Predictions of a model fitted to DFT for real and hypothetical materials:

ML-r2SCAN+rVV10 run on orthorhombic CaAg(010) deposited on cubic MgSc2S4(100) (remark: this method failed a lab check) finished: W_sep = 1.35 J/m²
ML-r2SCAN+rVV10 run on monoclinic XeF4(10-2) deposited on orthorhombic W2C(010) (remark: this method failed a lab check) finished: W_sep = 5.17 J/m²
ML-r2SCAN+rVV10 run on hexagonal TiB2(10-11) deposited on SiO2(100) [I-42d] (remark: this method failed a lab check) finished: W_sep = 2.33 J/m²
ML-r2SCAN+rVV10 run on tetragonal Ni3P(101) deposited on monoclinic AlNbO4(110) (remark: this method failed a lab check) finished: W_sep = 1.21 J/m²
ML-r2SCAN+rVV10 run on Fm-3m PbTe(110) on Pm-3m BaZrO3(100), fit 2 (remark: this method failed a lab check) finished: W_sep = 0.56 J/m²
ML-r2SCAN+rVV10 run on R-3 ZnTiO3(10-14) on P-4m2 AlGaAs2(001) [zincblende (100)] (remark: this method failed a lab check) finished: W_sep = 0.76 J/m²
ML-r2SCAN+rVV10 run on monoclinic NbSb2(20-1) deposited on cubic LaMg3(110) (remark: this method failed a lab check) finished: W_sep = 1.90 J/m²
ML-r2SCAN+rVV10 run on hexagonal TaB2(0001) deposited on cubic PrH2(111) (remark: this method failed a lab check) finished: W_sep = 2.87 J/m²